Estimates, from a fitted model

For each compound: ML-estimated Debye temperature [K]; ML-estimated heat conductivity [W/(m K)]; ML-estimated Young's modulus E [GPa]; ML-estimated formation enthalpy [eV/atom]
NiSe₀.₁₄S₁.₈₆: 409 4.3 136 -0.42
Zr₂Te₀.₈₇V₀.₁₃: 267 2.5 135 -0.72
NaLa₂Se₃ (Cmcm, orthorhombic): 221 7.2 66 -2.1
Co6Mo6N: 462 4.5 322 -0.10
Mn0.57Zn0.43Co2O4 (Fd-3m): 508 5.6 176 -1.6
Mg₃Al₂Ge₃O₁₂ garnet: 663 4.4 216 -2.7
Na9YS2: 230 46 16.2 -0.58
Ta₃Si: 283 13 275 -0.35
ScYO2(O2) (Cm): 570 5.0 203 -3.4
GeO3: 364 7.1 64 -1.1
Ba₀.₉₂Ni₄Sb₁.₉₄Sn₁₀.₀₆: 250 18 104 -0.32
Hf₀.₁V₆.₉Cr: 399 23 123 -0.01
LaScSb: 251 4.2 91 -1.0
Zr₀.₅B₀.₅: 601 41 322 -0.8
Ho₂Al₃Ge₂: 354 21 135 -0.62
Ga₄AsN₃: 507 20 205 -0.49
NbGaMo: 403 15 261 -0.29
Pb₀.₁₄Sn₀.₉Se₀.₁Te₀.₈₆ (Fm3̄m, cubic): 189 1.2 58 -0.31
YGe₅W: 345 9 179 -0.31
NaZn: 208 46 21.8 -0.01
Te₂Pd₀.₅Au₀.₅ (P3̄m1, trigonal): 186 7.5 64 -0.17
Sr₃MgZrO₆: 469 1.9 174 -3.3
Li₀.₃Ag₀.₁Ta₀.₉S₂: 252 2.0 87 -1.2
Y₃HfFe₅: 294 5.6 109 -0.15